Output of a DFT surrogate for materials that may not exist.

[ML-r2SCAN+rVV10] CuZn (110)/lithium phosphate (110) interface (remark: this method failed a lab check): contact angle = 137 degrees
[ML-r2SCAN+rVV10] titanium aluminide (101)/magnesium gallate (001) interface (remark: this method failed a lab check): contact angle = 109 degrees
[ML-r2SCAN+rVV10] titanium aluminide (101)/strontium oxide (001) interface (remark: this method failed a lab check): contact angle = 119 degrees
[ML-r2SCAN+rVV10] lead (111)/B-terminated aluminum diboride (0001) interface (remark: this method failed a lab check): contact angle = 0 degrees